| Compound | Space group | Theory | Result |
|---|---|---|---|
| triclinic Nb2Li8O9 | P-1 | ML-r²SCAN | electronic contribution to the dielectric constant from r2SCAN 3.64 |
| monoclinic TaHfCu6Te7I | Cm | ML-HSE | optical dielectric constant 7.41 |
| triclinic CdAgBSe3 | P-1 | ML-r2SCANh | optical dielectric constant 6.06 |
| NaGa(CO3)(OH)2 | Imma | ML-r²SCAN | optical dielectric constant 2.55 |
| rhombohedral VCr3Pb2S8 | R-3m | ML-r2SCAN and HSE06 | optical dielectric constant 8.7 |
| monoclinic RuSeBrF7 | P21 | ML-r2SCAN and r2SCAN+rVV10 | optical dielectric constant 2.93 |
| monoclinic TiSrGe2O7 | C2 | ML-r²SCAN | optical dielectric constant 3.94 |
| triclinic C8H6ClNO4 | P-1 | ML-HSE | optical dielectric constant 2.97 |
| InBi2O4I | P4/mmm | ML-HSE | optical dielectric constant 5.90 |
| BaIn2Te2 | R3c | ML-r²SCAN | electronic contribution to the dielectric constant from r2SCAN 10.8 |
| monoclinic AlCdSiAs3 | Cc | ML-HSEsol | optical dielectric constant 9.8 |
| monoclinic Bi2Ba5O2 | Cc | ML-r²SCAN | optical dielectric constant 7.79 |